Learned estimates of DFT results for materials that may not exist (not first-principles results).

We ran ML-HSE06 hybrid DFT on Co1 F12 Ni1 Ti2 [Cc] and found that its estimated band gap is 3.76 eV.
We ran ML-HSE06 hybrid DFT on HfNI [R-3m] and found that its estimated band gap is 1.75 eV.